Estimates, from a fitted model

For each compound: ML-estimated φ [eV]; ML-estimated enthalpy of formation from the elements [eV/atom]; ML-estimated bulk modulus [gigapascals]; ML-estimated melting point [kelvin]
GeC: 5.09, 0.12, 198, 2030
Al2 Rh1: 4.42, -0.82, 149, 1669
Gd1 N6: 4.60, -0.05, 49.3, 872
Rh0.97Ir0.03 [Fm-3m]: 5.28, 0.01, 271, 2159
La0.13Sr0.87B6: 2.88, -0.46, 164, 2743
Ge3 In2 Se1 Te2: 4.52, -0.25, 33.5, 885
Sm0.9Cd0.1 [R-3m, no. 166]: 2.97, -0.12, 38.2, 1245
F [Fm-3m]: 6.61, -0.16, 4.10, 80.7
ZnS9: 5.11, -0.19, 11.4, 458
Si0.8Sb0.2: 4.76, 0.04, 70, 1123
As1 Cl2 N1: 5.15, -0.28, 9.9, 282
Tm0.85Ho0.15: 3.10, -0.09, 43.7, 1651
La0.4Sr0.6N6: 4.49, 0.00, 38.3, 825
Li2Sb3: 4.27, -0.34, 31.3, 758
Sb4 Se3: 4.98, -0.18, 43.3, 857
ZrS0.72Te1.28: 5.04, -1.30, 34.1, 1594
Ti0.5Ca0.5Cl6: 5.91, -1.26, 9.5, 324
Zr0.95Nb0.05Si0.961: 3.93, -0.99, 144, 2518
Nb2.8In1.2: 4.32, -0.07, 152, 1797
Tm0.7Nd0.3: 3.01, -0.07, 41.9, 1477
Mn3SnSeS6: 5.17, -0.71, 50, 1111
Fe0.1Cu0.9: 4.56, 0.06, 139, 1148
Cu2Si: 4.76, -0.06, 134, 1082
Ir1 Si1 Te1: 4.75, -0.50, 147, 1653
TlBi0.53Sb0.47S2: 4.78, -0.36, 28.4, 874
Al6 S1: 4.35, -0.25, 75, 1087
InSiSe [R-3m]: 4.69, -0.47, 37.4, 1109
RbBi0.2Sb0.8Te2: 4.25, -0.57, 23.4, 911
La0.21Sr0.79B6: 2.64, -0.45, 162, 2766
Ti0.3Mn0.7C0.96: 4.18, -0.30, 221, 2059
B6 Br1 [Pm-3m, no. 221]: 5.12, -0.35, 131, 2092
Cu2 I6 Se1: 5.31, -0.16, 18.6, 566